formula, theory, remark, material density [g/cm^3]
amorphous Si69Sc17Ni14 oxynitride with 34% N, ML-r2SCAN+rVV10, a learned potential made the glass, 3.1
a-B33Fe47P20, ML-r2SCAN meta-GGA, a learned potential made the glass, 6.1
amorphous C66Zr16Si10Y8 oxynitride with 35% N, ML-r2SCAN+rVV10, a learned potential made the glass, 3.9
a-Si0.42Ca0.39Ti0.19O1.61, ML-r2SCAN+rVV10, a learned potential made the glass, 2.9
a-Si0.4K0.21B0.22P0.17O1.66, ML-r2SCAN+rVV10, a learned potential made the glass, 2.2
a-Ti0.83Hf0.17O2, ML-r2SCAN+rVV10, a learned potential made the glass, 5.0
"a-AlCaOxNy (Al:Ca = 82:18, O:N = 82:18)", ML-r2SCAN+rVV10, a learned potential made the glass, 3.0
a-Si0.42Y0.3Al0.2B0.08O1.71, ML-r2SCAN+rVV10, a learned potential made the glass, 3.4
amorphous Sn62Zn29As9 oxide, ML-r2SCAN+rVV10, a learned potential made the glass, 6.2
a-Hf0.37Al0.31Sc0.16La0.16O1.685, ML-r2SCAN+rVV10, a learned potential made the glass, 6.4
a-B0.72Si0.13Ge0.12Zn0.03O1.61, ML-r2SCAN+rVV10, a learned potential made the glass, 2.2
a-Ta0.59Y0.26Nb0.15O2.24, ML-r2SCAN+rVV10, a learned potential made the glass, 6.8
a-Ge33Sb13Se32Te22, ML-r2SCAN+rVV10, a learned potential made the glass, 5.2
amorphous Bi56Cr44 oxide, ML-r2SCAN+rVV10, a learned potential made the glass, 6.9
a-As19Ge52S29, ML-r2SCAN+rVV10, a learned potential made the glass, 4.3
a-Nb0.67Na0.26Ti0.07O1.945, ML-r2SCAN+rVV10, a learned potential made the glass, 4.1